Estimates from a network trained on simulations for materials that may not exist (not first-principles results).

Mg2InAgBr3 in Cmcm was studied in ML-r2SCAN+rVV10, where its K0 equals 25.8 GPa. lithium zinc hydride (Li3Zn2H7) in No. 176 was studied in ML-r²SCAN, where its K0 equals 28.9 GPa.